Estimates for ideal, clean interfaces

Crystal, Method, Remark, Work of separation W_sep [J/m²]
Ni₂In₃(0001)/ErMg(111), ML-r²SCAN+rVV10, -, 2.8
fcc Co(100)/Y₃Ge₅(011), ML-r²SCAN+rVV10, -, 3.4
Fm-3m NiSi2(111) on C2/m Pt3Si(11-1), ML-r²SCAN+rVV10, -, 3.1
CoSi₂(111)/hexagonal NbN(10-10), ML-r²SCAN+rVV10, -, 2
In₄Se₃(010)/BeTe(100), ML-r²SCAN+rVV10, -, 0.4
Ni(110)/orthorhombic BiVO₄(010), ML-r²SCAN+rVV10, this method failed a lab check: work of separation, 1.6
BaO(100)/InGaAs₂(001) [zincblende (100)], ML-r²SCAN+rVV10, -, 0.8
Hf(0001) on Sn-terminated Zr₂SnC(0001), ML-r²SCAN+rVV10, "this method has passed no lab check, and failed one on pairs that react", 3.5
P42/mnm SnO2(101) on I4/mmm Li2CN2(101), ML-r²SCAN+rVV10, -, 1.1
SrPd₅(11-21)/Mo₂GaC(0001), ML-r²SCAN+rVV10, -, 4
R-3m Ti5Al2C3(0001) on Immm CsS(011), ML-r²SCAN+rVV10, this method failed a lab check: work of separation, 2.3
V₃B₂(201)/SrTl(110), ML-r²SCAN+rVV10, -, 2.3
AgMg(110) on Sr-ended SrHfO3(101) (orthorhombic perovskite structure), ML-r²SCAN+rVV10, this method failed a lab check: a work of adhesion's change between two substrates, 0.7
R3m InSe(0001) on P63/mmc SrIn2P2(0001), ML-r²SCAN+rVV10, -, 0.7
ZrPtGe(001)/Zr₃Al₃C₅(0001), ML-r²SCAN+rVV10, -, 3
PtGe(011)/Ta₂GaC(0001), ML-r²SCAN+rVV10, -, 3.6
TiSi(210)/fcc Co(100), ML-r²SCAN+rVV10, -, 4.6
Cu₃NbS₄(110)/ZrSe₃(001), ML-r²SCAN+rVV10, -, 0.5
ZrW₂(110)/Cu(100), ML-r²SCAN+rVV10, -, 4.2
WC(10-10)/TiPtGe(110), ML-r²SCAN+rVV10, this method failed a lab check: work of separation, 3.8
Mg(10-11)/HfN(100), ML-r²SCAN+rVV10, -, 1.3
HfSiS(001)/Ti₃Se₄(11-20), ML-r²SCAN+rVV10, -, 0.4
I4/mmm Pa(110) on P42/ncm AuBr(001), ML-r²SCAN+rVV10, this method failed a lab check: work of separation, 2.8
Hf₂Ge(112)/RuO₂(101), ML-r²SCAN+rVV10, -, 5.2
Pnma Sn2S3(001) on I-4 InPS4(100), ML-r²SCAN+rVV10, -, 0.2
Pt(111) on In2O3(01−12) (corundum structure), ML-r²SCAN+rVV10, this method failed a lab check: a work of adhesion's change between two substrates, 1.8
HfSi₂(001)/CoGe(100), ML-r²SCAN+rVV10, -, 3
Mo₅Si₃(100)/Ag(111), ML-r²SCAN+rVV10, -, 2.7
Zn(0001) on InTaO₄(−111), ML-r²SCAN+rVV10, this method failed a lab check: a work of adhesion's change between two substrates, 0.7
Fm-3m Rb2SnCl6(110) on P-4m2 AlInP2(100) [zincblende (110)], ML-r²SCAN+rVV10, -, 0.4
LiH(100)/Sb₂TeSe₂(0001), ML-r²SCAN+rVV10, -, 0.3
LaRu₂(110)/ZrTe(10-10), ML-r²SCAN+rVV10, -, 1.9